compound, space group, functional, predicted min. direct gap [eV]
K2Rb4Li3Bi2RhBr18, P-1, ML-HSE06 hybrid DFT, 2.97